Machine-learning estimates, not calculations

According to ML-estimated HSE06, a complex of the Cd_Hf substitutional defect and the Ni_i defect at nearest-neighbour separation in polar orthorhombic HfO2 (remark: shallow levels aren't counted) has a CBM-referenced depth of ε(+3/+2) of 5.66 eV.